Values estimated by a neural network for known or invented materials (not calculations).

compound  space group  system  theory  remark  result
Sr2Bi2MgTi3O12  C2  Ti on Mg's site  ML-HSE06 hybrid DFT  further charges may be stable  transition level above valence band (+1/0) 3.70 eV
a-BeHfO₃/InGaSb₂ insulator-semiconductor interface  -  -  ML-r2SCAN with hybrid band edges  a learned potential made the glass; this method failed a lab check  electron barrier 3.36 eV
KCl(100) [Fm3̄m]/AlGaAs₂(001) [P4̄m2] [zincblende (100)]  -  -  ML-r2SCAN+rVV10 with HSE06 band edges  -  valence offset (film less substrate) -3.48 eV
Ru2P on c-BN(001)  -  -  ML-r2SCAN with HSE06 band edges  this method failed a lab check  electron barrier 3.47 eV
orthorhombic Mn₂₁Zn₃Co₈  #61  (011) surface plane  ML-r2SCAN meta-GGA  -  work function 4.01 eV
amorphous Si69Zn12B12Zr7 oxide  -  -  ML-r2SCAN with HSE06's shift  a learned potential made the glass; this method failed a lab check  predicted Tauc gap 5.98 eV
tetragonal SrNi₄Sc₂  #140  neutral nickel vacancy, Ni-rich chemical potentials  ML-r2SCAN meta-GGA  -  formation energy 0.90 eV
non-crystalline Ge₀.₁₈Te₀.₈₂  -  -  ML-r2SCAN with HSE06's shift  a learned potential made the glass; this method failed a lab check  predicted Tauc gap 0.59 eV
rhombohedral Sr₄Cu₅AgSbAu₄  #160  -  ML-r2SCAN meta-GGA  -  formation energy -0.44 eV/atom
non-crystalline In₀.₆₆Ti₀.₂Hf₀.₁₄O₁.₆₇  -  -  ML-r2SCAN with HSE06's shift  a learned potential made the glass; this method failed a lab check  predicted Tauc gap 3.29 eV
interface between TiCo₃ and SiGe(001)  -  -  ML-r2SCAN with HSE06 band edges  this method failed a lab check  electron barrier 0.60 eV
non-crystalline Zn₀.₆₃Ge₀.₂₇W₀.₀₈Al₀.₀₂O₁.₄₄  -  -  ML-r2SCAN meta-GGA  a learned potential made the glass  static dielectric constant 11.6
tetragonal La₂ScIr₄Te₃  #115  -  ML-r2SCAN meta-GGA  -  plasma frequency 2.51 eV
tetragonal ordered Al₂Sn₀.₅Ge₀.₅Te  #121  -  ML-r2SCAN meta-GGA  -  mean lattice thermal conductivity with one isotope of each element at 300 K by the Boltzmann equation in r2SCAN 22.1 W/(m K)
Fm-3m CaS(100) on F-43m InSb(110)  -  -  ML-r2SCAN+rVV10 with HSE06 band edges  -  valence offset (film less substrate) -1.53 eV
non-crystalline hafnium aluminum zirconium oxynitride (Al/(Hf+Al+Zr) = 0.2, Zr/(Hf+Al+Zr) = 0.12, N/(N+O) = 0.31)  -  -  ML-r2SCAN with HSE06's shift  a learned potential made the glass; this method failed a lab check  predicted Tauc gap 3.67 eV
CrMn3Ge  Cm  (201) surface  ML-r2SCAN meta-GGA  -  work function 4.07 eV
RbHgAlF6  P312  (11-20) surface  ML-r2SCAN meta-GGA  -  ionization potential 8.07 eV
Sr2ThGe4O12  P4/nbm  -  ML-r2SCAN, quasi-harmonic to first order  -  mean linear thermal expansion at 300 K by r2SCAN 5.6 10⁻⁶/K
CdTe/Mg₀.₆₈₇₅Cd₀.₃₁₂₅Te interface (substrate: In₀.₇₅Al₀.₂₅Sb(110))  -  -  ML-HSE06 + SOC  this method failed a lab check  electron barrier from the first layer into the second 0.60 eV
Ru4Ga3Au17  P321  -  ML-DFT (PBEsol)  -  resistivity at 300 K 34.7 μΩ cm
hexagonal ZnIn₂P₂  #194  (202̄1) surface plane, from the bulk band edges  ML-r2SCAN meta-GGA  -  ionization potential 4.22 eV
AuSn(101̄0) [P6₃/mmc] on AlN(112̄0) [P6₃mc], lattice match 2  -  -  ML-r2SCAN+rVV10 with HSE06 band edges  this method failed a lab check  electron barrier 2.68 eV
interface between Ag₃In and a-HfSiO₄, with 4.5 interfacial O atoms per nm²  -  -  ML-r2SCAN meta-GGA  a learned potential made the glass  unrelaxed work of separation 2.01 J/m²
WMoSe4  Pmma  (211) surface  ML-r2SCAN+rVV10  -  ionization potential 5.16 eV
amorphous Si53B25K22 oxide  -  -  ML-r2SCAN+rVV10  a learned potential made the glass  Young's modulus 35.5 GPa
InAs/InSb₀.₅As₀.₅ interface (substrate: Al₀.₂₅Ga₀.₇₅Sb(110))  -  -  ML-HSE06 + SOC  this method failed a lab check  electron barrier from the first layer into the second 0.41 eV
CaPdF₆(011̄2) [R3̄]/SnO₂(110) [P4₂/mnm], lattice match 2  -  -  ML-r2SCAN+rVV10 with HSE06 band edges  -  valence offset (film less substrate) -1.54 eV
orthorhombic Mg₃CuN  #63  -  ML-r2SCAN meta-GGA  -  bulk modulus 74 GPa
Pb2CdS3  P-3m1  -  ML-r2SCAN meta-GGA  -  bulk modulus 64 GPa
monoclinic ordered Rb₀.₅K₁.₅AuAs  #6  (213) surface plane  ML-r2SCAN+rVV10  -  surface energy 0.46 J/m2
orthorhombic IrNb₈Se₈  #62  migration of the selenium interstitial, path: the easiest  ML-r2SCAN on a learned potential's paths  -  migration barrier 0.68 eV